Estimated by a model fitted to DFT

Formula & Method & Remark & Result \\
\hline
LaScO$_{3}$ (001) (Pnma)/BP (110) (F-43m) interface & ML-predicted r2SCAN+rVV10 & - & work of separation per unit area 1.94 J/m^2 \\
ZrTe$_{3}$ (10-1) (P2$_{1}$/m)/Ga$_{2}$AsP (100) (P-4m2) [zincblende (110)] interface & ML-predicted r2SCAN+rVV10 & this method failed a lab check: work of separation & work of separation per unit area 0.81 J/m^2 \\
CoAl (110)/RuO$_{2}$ (110) interface & ML-predicted r2SCAN+rVV10 & this method has passed no lab check, and failed one on pairs that react & interface separation energy 3.07 J/m^2 \\
Sc$_{3}$InN (100) (Pm-3m)/CaMg$_{2}$Sb$_{2}$ (10-11) (P-3m1) interface & ML-predicted r2SCAN+rVV10 & this method failed a lab check: work of separation & work of separation per unit area 1.32 J/m^2 \\
I4/mmm NbGa3(001) on Fm-3m Pt(110) & ML-predicted r2SCAN+rVV10 & - & work of separation per unit area 4.59 J/m^2 \\
Os (0001) (P6$_{3}$/mmc)/Nb$_{3}$Au (111) (Pm-3n) interface & ML-predicted r2SCAN+rVV10 & - & work of separation per unit area 5.1 J/m^2 \\
Ti$_{5}$Si$_{3}$ (10-11) (P6$_{3}$/mcm)/LaPt$_{2}$ (110) (Fd-3m) interface & ML-predicted r2SCAN+rVV10 & - & work of separation per unit area 3.65 J/m^2 \\
GaN (0001)A (P6$_{3}$mc)/CaMg$_{2}$N$_{2}$ (0001) (P-3m1) interface & ML-predicted r2SCAN+rVV10 & - & work of separation per unit area 1.9 J/m^2 \\
I4/mmm TiGa3(001) on P63/mmc SrCuAs(10-10) & ML-predicted r2SCAN+rVV10 & this method failed a lab check: work of separation & work of separation per unit area 1.61 J/m^2 \\
RbBr (100) (Fm-3m)/SiC (100) (F-43m) interface & ML-predicted r2SCAN+rVV10 & - & work of separation per unit area 0.51 J/m^2 \\
BaSiO$_{3}$ (001) (P2$_{1}$2$_{1}$2$_{1}$)/SnO$_{2}$ (101) (P4$_{2}$/mnm) interface & ML-predicted r2SCAN+rVV10 & - & work of separation per unit area 1.6 J/m^2 \\
Fm-3m Rh(110) on Fm-3m PtIn2(111) & ML-predicted r2SCAN+rVV10 & - & work of separation per unit area 3.42 J/m^2 \\
PdCu$_{3}$ (100) (Pm-3m)/Gd$_{3}$GaO$_{6}$ (110) (Cmc2$_{1}$) interface & ML-predicted r2SCAN+rVV10 & this method failed a lab check: work of separation & work of separation per unit area 1.13 J/m^2 \\
RbYS$_{2}$ (10-14) (R-3m)/InAs (110) (F-43m) interface & ML-predicted r2SCAN+rVV10 & - & work of separation per unit area 0.48 J/m^2 \\
Pm-3m Ni3Ge(100) on P63/mmc Lu(10-10) & ML-predicted r2SCAN+rVV10 & - & work of separation per unit area 4.56 J/m^2 \\
Im-3m W(111) on Cmce Ga(100) & ML-predicted r2SCAN+rVV10 & - & work of separation per unit area 3.7 J/m^2 \\